## RuAl(110)–LiTaO₃(101̄0) interface
ML-r2SCAN+rVV10 with HSE06 band edges results
electron Schottky barrier: 1.41 eV

## Co(0001)–SrF₂(110) interface
ML-r2SCAN+rVV10 with HSE06 band edges results
electron Schottky barrier: 3.85 eV